Estimates for ideal, clean interfaces

crystal; method; remark; interface separation energy [J/m2]
orthorhombic TiGe2(111) on top of rhombohedral Bi(0001); estimated r2SCAN+rVV10; -; 0.6
hexagonal Pd2Ge(11-21) on top of rhombohedral NiS(10-11); estimated r2SCAN+rVV10; -; 1.8
hexagonal Ti(10-10) on top of orthorhombic NbB(010); estimated r2SCAN+rVV10; -; 4.8
orthorhombic CuSe2(101) on top of tetragonal OsAl2(001); estimated r2SCAN+rVV10; this method failed a lab check: work of separation; 2.1
P4/mcc TaTe4(100) on P42/mnm MnF2(110); estimated r2SCAN+rVV10; this method failed a lab check: work of separation; 0.4
TaN(11-20) (P-62m) on top of cubic Co2MnGe(100); estimated r2SCAN+rVV10; -; 3.2
monoclinic Ni5Ge3(100) on top of cubic NaF(100); estimated r2SCAN+rVV10; this method failed a lab check: work of separation; 0.6
orthorhombic CaH2(001) on top of orthorhombic Cu2ZnSiS4(010); estimated r2SCAN+rVV10; -; 1